Estimates, from a fitted model

For each compound: ML-estimated α_L [ppm/K]; ML-estimated compression modulus [GPa]
MgCr2Se3O11: 13.3, 57
Ca0.98Fe0.02O (Fm-3m): 12.8, 117
ZnFeBiO4: 8.9, 100
Ti4.952Si2.88Al0.1596Ir0.0084: 10.5, 137
Ti3Au2: 11.4, 147
LiAlSi3O8: 6.4, 80
PrHO2: 12.6, 91
Zr6Si2Ge: 9.1, 126
Co0.94Zn0.06O: 12.6, 176